# Output of a DFT surrogate

We ran ML-r2SCAN meta-GGA on Co21AuAl17Pt2 (space group I4mm) and found that its ΔHf is -0.48 eV atom⁻¹.

When Fm-3m HfC(100) on P42/mnm RuIn3(001) is calculated with ML-r2SCAN+rVV10 (remark: this method failed a lab check), the ideal work of separation is 1.65 J/m².

We ran ML-r2SCAN meta-GGA on a europium/zinc oxide (000-1) stack and found that its interfacial energy is -5.60 J/m².

When the (110) surface of FeAl2 (space group Fd-3m) is calculated with ML-r2SCAN meta-GGA, the vacuum work function is 4.41 eV.

When a titanium trialuminide/3C-SiC(001) stack is calculated with ML-r2SCAN meta-GGA, the interfacial energy is 2.26 J/m².

We ran ML-r2SCAN+rVV10 on amorphous Sn38In26Ga19Zn17 oxide (remark: a learned potential made the glass) and found that its Young modulus is 117 GPa.

When a Sb-on-B antisite in GaB2Sb3 (space group Cc, No. 9) is calculated with ML-HSE06 hybrid DFT (remark: further charges may be stable), the transition level ε(0/-) measured from the VBM is 1.03 eV.

We ran ML-r2SCAN meta-GGA on BiCu2O2(PO4) (space group Pnma) (at 300 K) and found that its κL (isotopically pure) is 2.45 W/m-K.

When arsenene monolayer on a copper(110) electrode is calculated with ML-r2SCAN+rVV10 with HSE06 band edges (remark: this method failed a lab check), the barrier height ΦBn is 0.64 eV.

When the (001) facet of SrRuO4 (space group Pbcn, No. 60) (from the bulk band edges) is calculated with ML-HSE06 hybrid DFT, the ionisation energy is 6.86 eV.

We ran ML-r2SCAN with HSE06's shift on Al2O3–La2O3–ZnO glass (61.2 mol% Al2O3, 33 mol% La2O3, 5.8 mol% ZnO) (remark: a learned potential made the glass; this method failed a lab check) and found that its predicted optical band gap (Tauc) is 5.84 eV.

When a trigonal Ni2In3(10-10)/cubic beryllium sulfide (110) Schottky contact is calculated with ML-r2SCAN+rVV10 with HSE06 band edges (remark: this method failed a lab check), the barrier height ΦBn is 1.64 eV.

When LuZrNi26 (space group Fm-3c, No. 226) is calculated with ML-r2SCAN meta-GGA, the Drude plasma energy ħΩ_p is 3.42 eV.

When the interface of potassium tantalate with Ba0.5Pb0.5Hf0.5Ti0.5O3 grown on CaHf0.5Sn0.5O3(001) is calculated with an ML model of a dielectric-dependent hybrid with spin–orbit coupling (remark: this method failed a lab check), the conduction band step from the first layer to the second layer is 0.54 eV.

We ran ML-r2SCAN with HSE06 band edges on substitutional N on the O site in α-aluminium arsenate (under the most favorable growth conditions for the defect) (remark: further charges may be stable) and found that its midgap formation energy is 4.38 eV.

We ran an ML model of a dielectric-dependent hybrid with spin–orbit coupling on the interface of SrHf0.5Ti0.5O3 with KTa0.5Nb0.5O3 grown on PbSnO3(001) (remark: this method failed a lab check) and found that its conduction band step from the first layer to the second layer is -1.20 eV.